Machine-learning estimates, not calculations

[estimated hybrid DFT (HSE06)] germanium-I, Cr–Be complex (Crᵢ–Beᵢ) (remark: shallow levels aren't counted): (+2/+1) CTL above the VBM = 0.13 eV
[surrogate hybrid DFT (HSE06)] beta-trisilicon tetranitride, Zr–Al complex (Zr_Si–Al_Si) (remark: shallow levels aren't counted): (−1/−2) CTL above the VBM = 5.03 eV
[estimated hybrid DFT (HSE06)] diamond cubic elemental silicon in Fd3̄m, Cl–Ag complex (Clᵢ–Ag_Si) (remark: shallow levels aren't counted): (0/−1) CTL above the VBM = 0.9 eV
[ML-estimated hybrid DFT (HSE06)] carbon in Fd3̄m, N–N complex (Nᵢ–Nᵢ) (remark: shallow levels aren't counted): (+2/+1) CTL above the VBM = 0.01 eV
[estimated hybrid DFT (HSE06)] ferroelectric orthorhombic hafnium(IV) oxide, Co–Ca complex (Coᵢ–Ca_Hf) (remark: shallow levels aren't counted): (−2/−3) CTL above the VBM = 5.36 eV
[surrogate hybrid DFT (HSE06)] alpha-quartz germanium(IV) oxide, Zn–Si complex (Zn_Ge–Si_Ge) (remark: shallow levels aren't counted): (0/−1) CTL above the VBM = 2.08 eV
[ML-estimated hybrid DFT (HSE06)] α-aluminum(III) oxide, Sn–Si complex (Sn_Al–Si_Al) (remark: shallow levels aren't counted): (0/−2) CTL above the VBM = 6.89 eV
[ML-predicted hybrid DFT (HSE06)] β-Ga2O3 in C2/m, As on Ga's site next to Ba on Ga's site (remark: shallow levels aren't counted): (+2/+1) CTL above the VBM = 0.64 eV
[ML-predicted hybrid DFT (HSE06)] wurtzite gallium mononitride, C–Ba complex (C_N–Ba_Ga) (remark: shallow levels aren't counted): (−1/−2) CTL above the VBM = 2.51 eV
[ML-hybrid DFT (HSE06)] sinoite (disilicon dinitride oxide), Nb–Cd complex (Nb_Si–Cd_Si) (remark: shallow levels aren't counted): (+1/0) CTL above the VBM = 0.67 eV
[surrogate hybrid DFT (HSE06)] hexagonal La2O3 in P-3m1, C on La's site next to interstitial O (remark: shallow levels aren't counted): (+2/+1) CTL above the VBM = 1.05 eV
[ML-hybrid DFT (HSE06)] hexagonal BN, Cu on B's site next to a vacancy of B (remark: shallow levels aren't counted): (−1/−2) CTL above the VBM = 3.07 eV
[ML-predicted hybrid DFT (HSE06)] 4H-SiC in P63mc, B on C's site next to interstitial F (remark: shallow levels aren't counted): (+2/+1) CTL above the VBM = 0.33 eV
[ML-hybrid DFT (HSE06)] zinc-blende GaAs in F-43m, Ga on As's site next to Li on Ga's site (remark: shallow levels aren't counted): (−1/−2) CTL above the VBM = 0.83 eV
[ML-estimated hybrid DFT (HSE06)] cubic scandium sesquioxide, Mg–Ga complex (Mg_Sc–Ga_Sc) (remark: shallow levels aren't counted): (−1/−3) CTL above the VBM = 5.47 eV
[ML-estimated hybrid DFT (HSE06)] bixbyite diindium trioxide, F–B complex (Fᵢ–B_In) (remark: shallow levels aren't counted): (0/−1) CTL above the VBM = 1.5 eV